RuSO4 is associated with an ML-estimated elastic modulus of 85 gigapascals.